These calculated values have been blurred a little, so none is exact.

For Ge on Ga's site next to S on O's site in β-Ga2O3 (C2/m), the binding energy (positive if they attract) (between neutral defects) expected from approximate hybrid DFT (HSE06) is about -0.1 eV.
For nitrogen in an interstitial position neighboring a substitutional sulfur atom in Si (silicon), the binding energy (positive if they attract) (between neutral defects) expected from approximate hybrid DFT (HSE06) is 1.50 eV.
With exchange and correlation described by approximate hybrid DFT (HSE06), the binding energy (positive if they attract) (between neutral defects) for C on As's site next to Si on Ga's site in CuAu-I ordered InGaAs2 (P-4m2, an ordered alloy) (remark: C_As–Si_Ga(0) can rearrange into a lower defect) is about 1.22 eV.
For the binding energy (positive if they attract) (between neutral defects) for lithium in an interstitial position neighboring a nitrogen dopant on an oxygen site in ZnO (zinc oxide), the approximate hybrid DFT (HSE06) value is about 2.27 eV.
Estimated binding energy (positive if they attract) (between neutral defects) for an oxygen monovacancy neighboring a nitrogen dopant on an oxygen site in cubic Cu2O (cuprous oxide) (Pn-3m) (approximate hybrid DFT (HSE06)): 0.23 eV.
For the binding energy (positive if they attract) (between neutral defects) for a silicon dopant on a gallium site neighboring an aluminum dopant on a zinc site in monoclinic InGaZnO4 (IGZO) (P2/m, atomically ordered alloy), the approximate hybrid DFT (HSE06) value is -0.1 eV.
When fluorine in an interstitial position neighboring a substitutional indium atom in Si (silicon) is treated with approximate hybrid DFT (HSE06), the binding energy (positive if they attract) (between neutral defects) is 1.7 eV.
Within the approximate hybrid DFT (HSE06) approximation, the binding energy (positive if they attract) (between neutral defects) for N on O's site next to N on O's site in cubic Sc2O3 (Ia-3) takes the value 1.8 eV.
For a titanium dopant on a hafnium site neighboring a magnesium dopant on a hafnium site in orthorhombic HfO2 (hafnium oxide) (Pca21) (remark: the host may rearrange around Mg_Hf–Ti_Hf(0); the host may rearrange around Mg_Hf(0)), the binding energy (positive if they attract) (between neutral defects) expected from approximate hybrid DFT (HSE06) is 0.23 eV.
The predicted binding energy (positive if they attract) (between neutral defects) for copper in an interstitial position neighboring a tin dopant on a hafnium site in monoclinic hafnium oxide, using approximate hybrid DFT (HSE06), is about 0.77 eV.
For hydrogen in an interstitial position neighboring a fluorine dopant on an oxygen site in rhombohedral perovskite lanthanum aluminate, we find the approximate hybrid DFT (HSE06) binding energy (positive if they attract) (between neutral defects) to be about 2.69 eV.
As for a magnesium dopant on a hafnium site neighboring a calcium dopant on a hafnium site in monoclinic hafnium oxide (P21/c) (remark: the host may rearrange around Ca_Hf–Mg_Hf(0); the host may rearrange around Ca_Hf(0)), the binding energy (positive if they attract) (between neutral defects) with approximate hybrid DFT (HSE06) comes out at about 0.6 eV.
In the approximate hybrid DFT (HSE06) description of As on Si's site next to Sn on Ge's site in zinc-blende SiGe (F-43m, an ordered alloy) (remark: As_Si–Sn_Ge(+1) can rearrange into a lower defect; Sn_Ge(0) can rearrange into a lower defect), the binding energy (positive if they attract) (between neutral defects) is 0.0 eV.
Estimated binding energy (positive if they attract) (between neutral defects) for a substitutional nitrogen atom neighboring a substitutional boron atom in Si (silicon) (approximate hybrid DFT (HSE06)): 1.4 eV.
The predicted binding energy (positive if they attract) (between neutral defects) for a gallium monovacancy neighboring an oxygen dopant on a phosphorus site in GaP (gallium phosphide) (remark: v_Ga can rearrange into a lower defect), using approximate hybrid DFT (HSE06), is 2.58 eV.
According to approximate hybrid DFT (HSE06), the binding energy (positive if they attract) (between neutral defects) for a tin dopant on an indium site neighboring an oxygen dopant on a phosphorus site in InP (indium phosphide) equals 1.19 eV.
For the binding energy (positive if they attract) (between neutral defects) of sodium in an interstitial position neighboring a boron dopant on a silicon site in α-quartz silica, approximate hybrid DFT (HSE06) yields 7.11 eV.
Approximate hybrid DFT (HSE06) puts the binding energy (positive if they attract) (between neutral defects) for Ge on In's site next to Sn on In's site in bixbyite In2O3 (Ia-3) at -0.2 eV.
